Surrogate-model predictions

formula & space group & case & theory & remark & result \\
\hline
monoclinic HfO$_{2}$ & No. 14 & Ti$_\text{Hf}$-Ta$_\text{Hf}$ complex & surrogate HSE06 & shallow levels aren't counted & E(0/+1) - E$_{VBM}$ 3.48 eV \\
4H-SiC & - & Mg$_\text{C}$-Ga$_\text{C}$ complex & surrogate HSE06 & - & E$_{bind}$ (Ga$_\text{C}$′ + Mg$_\text{C}$′′ -> (Ga$_\text{C}$–Mg$_\text{C}$)′′′, > 0 is attractive) -0.84 eV \\
zinc-blende GaAs & F-43m & N on As's site next to interstitial vanadium (V, which isn't a vacancy) & ML-predicted HSE06 & shallow levels aren't counted & E(+1/+2) - E$_{VBM}$ 0.3 eV \\
InGaZnO$_{4}$ & No. 10 & N$_\text{O}$-Mg$_\text{Ga}$ complex, long-range-ordered alloy & surrogate HSE06 & - & E$_{bind}$ (p-type limit, E$_{F}$ = E$_{v}$, > 0 is attractive) 1.89 eV \\